Machine-learning estimates, not calculations

| Crystal | Method | Remark | W$_{sep}$ [J m-2] |
|---|---|---|---|
| BaAg$_5$ (10$\bar{1}$0) on rhenium (0001) | estimated r2SCAN+rVV10 | - | 2.48 |
| antimony trisulfide (101) on LiC (011) | estimated r2SCAN+rVV10 | - | 0.34 |
| Ibam Ti6Ge5(010) on C2/c YNbO4(010) | estimated r2SCAN+rVV10 | this method failed a lab check: work of separation | 1.15 |
| I-42d ZnGeP2(110) on Fm-3m Na2O(110) | estimated r2SCAN+rVV10 | - | 1.55 |
| P4/mmm TiAl(101) on R-3c LaAlO3(11-20) | estimated r2SCAN+rVV10 | this method failed a lab check: work of separation | 1.78 |
| bismuth (01$\bar{1}$2) on germanium selenide (100) | estimated r2SCAN+rVV10 | this method failed a lab check: work of separation | 0.38 |
| zirconium dodecaboride (100) on Pd$_4$Se (001) | estimated r2SCAN+rVV10 | - | 4.02 |
| TiPtSn (110) on Ba$_2$HfS$_4$ (110) | estimated r2SCAN+rVV10 | - | 1.47 |